Estimates, from a fitted model

compound | ML-estimated high-frequency dielectric constant
Al0.9In0.1P: 7.5
Be0.85Cu0.15F2: 1.76
Ba8Mn2TlF21: 2.37
Ge3(SbO3)4: 3.83
Ti3O4: 9.7
Y(LaO2)3: 3.82
Ga2P3In: 9.1
Li2.2As0.63Se0.37: 6.1
Fe2.83Ga0.15O4: 6.3
Cd7TaO12: 4.52
Sr3NbF11: 2.20
Ca2InGeN: 12.7
Ga2Zn5Te8: 8.0
LaYSe3: 7.6
ordered ZnGe0.5Si0.5As2: 11.2
TlGaAg4Se4: 8.6
Sr2Mg2Bi12O22: 5.3
Nd1.9Ce0.1CuO4: 6.0
CaO6: 3.01
Er2CuO4: 5.7
Ba2Mg2Co12O22: 5.5
Mg3B2N4: 3.46
MgMnBi4S9: 10.8
Dy3B5S12: 6.3
CuGa0.85In0.15Te2: 9.7
LiCaAs: 7.7
Ti1.015OS: 9.5
LiMnIrO4: 7.1
InP0.08As0.92: 12.0
PrH3: 8.3
LiGa0.9In0.1Te2: 6.5
Ga2CoF9: 2.22